Estimates for ideal, clean interfaces

| Compound | Functional | Remark | Ideal work of separation [J m-2] |
|---|---|---|---|
| Al(001) on NbSi<sub>2</sub>(0001) | ML-estimated r2SCAN+rVV10 | this method has passed no lab check, and failed one on pairs that react | 2.83 |
| FeNi<sub>3</sub>(100)/GeS(100) interface | ML-estimated r2SCAN+rVV10 | this method failed a lab check: work of separation | 2.2 |
| ScPt<sub>3</sub>(110)/MnIr(110) interface | ML-estimated r2SCAN+rVV10 | - | 4.6 |
| TiSb<sub>2</sub>(101)/HfMo<sub>2</sub>(111) interface | ML-estimated r2SCAN+rVV10 | - | 3.62 |
| Pm-3m TiRu(100) on Fm-3m SrCl2(111) | ML-estimated r2SCAN+rVV10 | this method failed a lab check: work of separation | 0.75 |
| tetragonal PbTiO<sub>3</sub>(100)/ZnSe(100) interface | ML-estimated r2SCAN+rVV10 | - | 1.11 |
| YCo<sub>5</sub>(11-21)/Pt(111) interface | ML-estimated r2SCAN+rVV10 | - | 4.46 |
| CuPd(110) on CoSi<sub>2</sub>(111) | ML-estimated r2SCAN+rVV10 | this method has passed no lab check, and failed one on pairs that react | 3.69 |
| C2/c Y2MoO6(100) on Cmcm InPO4(011) | ML-estimated r2SCAN+rVV10 | - | 1.48 |
| Hf<sub>3</sub>Ge<sub>2</sub>(110)/monoclinic MoO<sub>2</sub>(10-1) interface | ML-estimated r2SCAN+rVV10 | - | 3.46 |
| Ti<sub>2</sub>C(111)/tetragonal HfO<sub>2</sub>(101) interface | ML-estimated r2SCAN+rVV10 | this method failed a lab check: work of separation | 3.41 |
| LaH<sub>2</sub>(111)/Co<sub>2</sub>MnGe(111) interface | ML-estimated r2SCAN+rVV10 | - | 3.3 |
| Bi<sub>2</sub>Ru<sub>2</sub>O<sub>7</sub>(110)/Sr<sub>2</sub>SnS<sub>4</sub>(010) interface | ML-estimated r2SCAN+rVV10 | this method failed a lab check: work of separation | 0.96 |
| LaSe(100)/MgTa<sub>2</sub>O<sub>6</sub>(100) interface | ML-estimated r2SCAN+rVV10 | this method failed a lab check: work of separation | 1.02 |
| KLaTe<sub>2</sub>(10-14)/OsSi(100) interface | ML-estimated r2SCAN+rVV10 | - | 1.82 |
| Ti<sub>2</sub>AlC(0001)/Mg(10-11) interface | ML-estimated r2SCAN+rVV10 | - | 2.62 |
| TbMg(100)/In(101) interface | ML-estimated r2SCAN+rVV10 | - | 2.27 |
| Sb(0001)/Mo<sub>2</sub>N(101) interface | ML-estimated r2SCAN+rVV10 | - | 2.78 |
| Si(110)/Na<sub>3</sub>OCl(110) interface | ML-estimated r2SCAN+rVV10 | - | 1.24 |
| Pd(111) on TaSi<sub>2</sub>(0001) | ML-estimated r2SCAN+rVV10 | this method has passed no lab check, and failed one on pairs that react | 4.5 |